TiPdSi2 (Cmcm) was studied in ML-DFT-r2SCAN, where its formation energy E_f calculated with spin–orbit coupling (SOC) equals -0.5 eV atom⁻¹. Within ML-r²SCAN+U, TiMn2Si4Se12 (P4/nbm) is found to have a mh* (∥ c) of 3 m_0.